{"compound": "ordered Mg0.25Cd0.75Se", "space_group": "I-42m", "method": "ML-r2SCAN+rVV10 and r2SCAN", "hole polaron mass [m_e]": 0.95}
{"compound": "strontium thorium sulfide (Sr2ThS6)", "space_group": "I4/mmm", "method": "ML-r2SCAN+rVV10 and r2SCAN", "hole polaron mass [m_e]": 1.82}
{"compound": "Cu2CdSnSeS3", "space_group": "P2_1", "method": "ML-r²SCAN", "hole polaron mass [m_e]": 0.64}
{"compound": "AgGa3P2Te2", "space_group": "P-4m2", "method": "ML-r2SCAN+rVV10 and r2SCAN", "hole polaron mass [m_e]": 0.47}
{"compound": "YBiSe3", "space_group": "P-1", "method": "ML-r2SCAN+rVV10 and r2SCAN", "hole polaron mass [m_e]": 1.04}
{"compound": "indium aluminum platinum oxide (In7AlPtO8)", "space_group": "F-43m", "method": "ML-r²SCAN", "hole polaron mass [m_e]": 10.1}
{"compound": "K5Na10Ag6SbP6", "space_group": "Fm-3m", "method": "ML-r²SCAN", "hole polaron mass [m_e]": 1.93}
{"compound": "scandium tantalum sulfide (ScTa3S6)", "space_group": "P6_3/mcm", "method": "ML-r²SCAN", "hole polaron mass [m_e]": 0.42}